Estimates, from a fitted model

# ML-estimated bulk modulus [GPa]; ML-estimated formation enthalpy [eV/atom]; ML-estimated melting point [kelvin]
Nd3P7O18 60, -2.88, 1216
Ca0.8Ba0.2O 100, -3.19, 2575
K1.46Na0.54MgC2O6 (R-3m) 56, -2.15, 1032
Tm3PS7 68, -1.69, 1524
GaRhAs 140, -0.55, 1307
Zn2S 57, -0.54, 1116
Au0.12Pt0.88Te2 61, -0.27, 1253
Na2Rb6PtC4N4O3 23, -0.84, 825
Pd3Li2S2 80, -0.71, 1105
Ba0.42Co4Sn2.23Sb9.77 90, -0.20, 1096
Na(RuSb3)4 100, -0.24, 1304
Er2Sn2S7 68, -1.34, 1369
CaHF 62, -2.46, 1420
TaSb3 90, -0.22, 1513
Y3SiBr4F 30, -2.18, 1308
Ru0.2Re0.8 360, -0.09, 2919
Fe2.925Ca0.081Mg0.0173Zn0.0518Al1.9Si3O12 180, -2.75, 1727
Zr6Mn3Re3S18N8 53, -1.00, 1315
TmZrAl4 100, -0.56, 1785
Lu2O7Pd2 210, -2.11, 1917
VNi12 200, -0.06, 1524
NF5 (Cmc2_1) 5.9, -0.69, 111
Nb3In0.539Te0.8S3.2 100, -1.04, 1694
C2W 400, -0.09, 3038
La2AlP9 60, -0.78, 1364
Ce2Ti3Si4 110, -0.81, 1991
P6PtPb2O13 38, -2.03, 950
CdCo2O4 210, -1.35, 1835
V0.9409Na0.0291Sb2 (I4/mcm) 80, -0.17, 1230
LiNi3 140, -0.08, 1313
Zr3H9N (P-1) 90, -0.57, 1292
LaBTe3 34, -0.83, 1230